Estimates, from a fitted model

Columns: ML-estimated forbidden gap [eV]; ML-estimated static dielectric constant ε_s; ML-estimated Debye temperature θ_D [K]; ML-estimated formation energy [eV per atom]; ML-estimated total thermal conductivity [W/m·K]
Eu3.75Sr1.25Bi3 is 0.60 18 165 -1.14 1.55
NaDySiS4 is 3.48 11 266 -1.57 1.46
RbSmZnSe3 is 2.46 11 188 -1.60 1.06
Dy2Ti2Se2O5 (space group I4/mmm) is 1.17 31 346 -3.10 2.43
CoOF (cobalt oxyfluoride) is 1.93 10 428 -1.60 9.6
Ba8.95Ca0.05Hf3Sn2Se19 is 1.65 18 195 -1.80 0.50
Ru0.95Hf0.05S2 is 1.40 17 520 -0.72 14.2
K3NdV1.85Ru0.15O8 is 2.44 11 324 -2.65 1.68
Er2TiV2Zn2O12 is 2.74 14 418 -2.87 1.78
Al0.88Ga0.12N is 5.58 9 881 -1.54 25.3
Mn0.99Cr0.01H2PO5 is 2.70 7.7 460 -1.94 2.73
Li2.99K0.01TeH is 3.45 16 361 -0.85 1.95
Lu1.95La0.05O3 is 5.62 12 385 -3.89 7.8
MgGeAg2S4 is 2.73 7.9 247 -0.66 0.66
Ag3SbS4 is 1.47 10 180 -0.17 0.487
FeBiBr6 is 1.70 9 129 -0.70 0.71
Cs3Sb1.72Bi0.28Cl9 is 2.86 12 150 -1.59 0.338
Cd6Te5Se is 1.41 10 162 -0.54 2.22
Zn3CaGe2O8 is 4.51 9 367 -2.16 3.44
Cs2KInF6 is 7.57 6.9 238 -3.01 1.27
Al0.97Y0.03N is 5.77 10 890 -1.63 25.9
LiGdSe2 is 2.68 18 236 -1.88 1.81
Ga0.4Sb1.6Te0.15 is 0.53 30 204 -0.13 1.27
KCuNbSe3 is 0.98 24 193 -0.93 0.82